Machine-learning estimates, not calculations

Calculations on one Y atom in place of a host Zr atom and a single Mg atom replacing Zr side by side in m-ZrO2 with ML-estimated HSE06 yield an energy gain upon Mg_Zr(0) + Y_Zr(-1) → Mg_Zr–Y_Zr(-1) of 0.44 eV.
Calculations on the Zn_Si-Na_i pair in diamond cubic Si (Fd-3m) with ML-predicted HSE06 yield a complex binding energy with E_F at the conduction band's bottom of 1.12 eV.
With ML-estimated HSE06, we obtain for a complex of As in place of one Hf atom and a Zr_Hf substitution in monoclinic HfO2 a pair binding energy at total charge +1 of 0.04 eV.
With ML-estimated HSE, we obtain for O on C's site next to interstitial vanadium (V, which isn't a vacancy) in C (Fd-3m) (remark: shallow levels aren't counted) a transition level above valence band (+2/+1) of 0.21 eV.
Calculations on Ti at a B site next to interstitial Co in cubic BN with ML-predicted HSE06 yield a binding energy of the neutral pair of 1.9 eV.
With ML-predicted HSE06, we obtain for Sn substituting for La and Ta at a site normally held by La on neighbouring sites in hexagonal La2O3 (remark: shallow levels aren't counted) a thermodynamic charge transition level (+1/-1) from the valence band of 4.45 eV.
With estimated HSE06, we obtain for the nearest-neighbour configuration of a single Zr atom replacing Ge and As at a site normally held by Ge in germanium an energy lowering upon pairing, As_Ge(+1) + Zr_Ge(0) → As_Ge–Zr_Ge(+1) of 0.33 eV.
With ML-estimated HSE06, we obtain for Zn at a site normally held by Be with Ga on the Be sublattice as its nearest neighbour in wurtzite BeO (P63mc) (remark: shallow levels aren't counted) a position of the -1/-3 level above the VBM of 8.76 eV.
With ML-predicted HSE06, we obtain for a complex of a Ca atom occupying a Hf site and Sc in place of one Hf atom in Hf0.5Zr0.5O2 in hafnia's polar orthorhombic form, with Hf and Zr in alternate (001) planes a charge-neutral pair binding energy of 0.77 eV.
Calculations on Si on O's site next to interstitial Mn in rutile SnO2 with surrogate HSE06 (remark: shallow levels aren't counted) yield a E(+2/+1) − E_VBM of 1.94 eV.
Calculations on the Al_Mg-Be_Mg pair in rock-salt MgO with ML-HSE06 (remark: shallow levels aren't counted) yield a +2/+1 transition level relative to the CBM (downward) of 6.46 eV.
With ML-predicted r2SCAN, we obtain for W hopping via vacancies in Al2O3 (R-3c) (corundum, on Al's site, paired with a vacancy of Al, charge 0) a migration barrier of 2.97 eV.
Calculations on a complex of Ga substituting for P and interstitial Cr in zinc-blende InP with ML-HSE06 yield a binding energy (attraction positive) for Ga_P(+1) + Cr_i(+1) → Ga_P–Cr_i(+2) of 0.77 eV.
Calculations on Hf on Si's site next to interstitial Mn in β-Si3N4 with estimated HSE06 (remark: shallow levels aren't counted) yield a transition level above valence band (+1/0) of 3 eV.
Calculations on K on Y's site next to Zn on Y's site in bixbyite Y2O3 with surrogate HSE06 (remark: shallow levels aren't counted) yield a transition level above valence band (+2/+1) of 0.12 eV.
Calculations on La hopping via vacancies in Sc2O3 (Ia-3) (bixbyite, on Sc's site, paired with a vacancy of Sc, charge -3) with ML-HSE06 yield a kinetic barrier to long-range diffusion of 2.84 eV.
Calculations on Lu(i)^+3 in GaAs (zinc-blende) with surrogate r2SCAN yield a diffusion barrier of 1.9 eV.
With ML-predicted HSE06, we obtain for the Fe_Ga-Mn_Ga complex in wurtzite GaN (P63mc) a binding energy of the +1 complex of 0.28 eV.
Calculations on Mn_int with charge +1 in Cu2O (Pn-3m) (cuprite) with ML-r2SCAN yield a rate-limiting migration barrier of 0.52 eV.
With ML-predicted HSE06, we obtain for the Hf-on-C substitution as a nearest neighbour of Ga on the Si sublattice in 4H-SiC a binding energy (positive if they attract) (Ga_Si(0) + Hf_C(+3) → Ga_Si–Hf_C(+3)) of 1.73 eV.
Calculations on the interstitial P atom [+3] in wurtzite AlN with surrogate HSE06 yield a diffusion barrier of 1.63 eV.
Calculations on diffusing Hf interstitials carrying total charge +4 in InGaAs2 (P-4m2) (ordered zinc-blende) with estimated r2SCAN yield an activation energy for migration of 1.62 eV.
Calculations on Si_i carrying total charge +2 in β-Ga2O3 with estimated r2SCAN yield a hopping barrier for long-range diffusion of 1.01 eV.
Calculations on O migration by the vacancy mechanism in TiC (Fm-3m) (rock-salt, on Ti's site, paired with a vacancy of Ti) with ML-predicted r2SCAN yield a diffusion barrier of 5.44 eV.
With ML-predicted r2SCAN, we obtain for C_int(-2) in Si2N2O (Cmc21) (orthorhombic) a kinetic barrier to long-range diffusion of 1.94 eV.
Calculations on W on Y moving with a neighbouring V_Y in the 0 charge state in YOF (rhombohedral) with surrogate r2SCAN yield a kinetic barrier to long-range diffusion of 3.6 eV.
With surrogate HSE06, we obtain for a nearest-neighbor pair of substitutional Mo on the Ge sublattice and Ge replacing an O atom in rutile GeO2 a Fermi-level-dependent binding energy at mid-gap of 0.9 eV.
Calculations on the Mn_In-Zn_In complex in c-In2O3 with surrogate HSE06 yield a fixed-charge binding energy for Mn_In(+1) + Zn_In(-1) → Mn_In–Zn_In(0) of 0.59 eV.
With surrogate HSE06, we obtain for Zr migration by the interstitial mechanism in YF3 (Pnma) (orthorhombic, charge +4) a hopping barrier for long-range diffusion of 2.23 eV.
With ML-HSE06, we obtain for Al substituting for Hf as a nearest neighbour of the S_O substitutional defect in hafnon (HfSiO4) a binding energy of the neutral pair of 2.17 eV.
Calculations on the Si_Mo-Ti_Mo pair in 2H-MoS2 (P63/mmc) with ML-HSE06 (remark: shallow levels aren't counted) yield a transition level for 0/-1 relative to the VBM of 0.06 eV.
Calculations on a Si_Sr substitution next to tungsten at a titanium site in tetragonal SrTiO3 with ML-HSE06 (remark: shallow levels aren't counted) yield a +2/+1 level relative to the VBM of 3.05 eV.